# Surrogate-model predictions for materials that may not exist

ML-r2SCAN+rVV10 run on As2O3 (space group P21/c) (remark: without LO-TO splitting) finished: highest Γ-point phonon frequency = 832 1/cm
ML-r2SCAN+rVV10 run on bismuth telluroiodide (space group P3m1) (remark: without LO-TO splitting) finished: highest Γ-point phonon frequency = 149 1/cm
ML-r2SCAN+rVV10 run on ordered Bi2S1.5Se1.5 (space group R3m) (remark: without LO-TO splitting) finished: highest Γ-point phonon frequency = 249 1/cm
ML-DFT (r2SCAN) run on HoBiSeS2 (space group C2/m) (remark: without LO-TO splitting) finished: highest Γ-point phonon frequency = 287 1/cm
ML-DFT (r2SCAN) run on SrLiLa3Ag6S9 (space group Pnma) (remark: without LO-TO splitting) finished: highest Γ-point phonon frequency = 348 1/cm
ML-r2SCAN+rVV10 run on InLaSb2 (space group I-42d) (remark: without LO-TO splitting) finished: highest Γ-point phonon frequency = 167 1/cm
ML-DFT (r2SCAN) run on lithium strontium orthosilicate (space group I-42m) (remark: without LO-TO splitting) finished: highest Γ-point phonon frequency = 877 1/cm
ML-r2SCAN+U run on Lu2MnO4 (space group P21/c) (remark: without LO-TO splitting) finished: highest Γ-point phonon frequency = 645 1/cm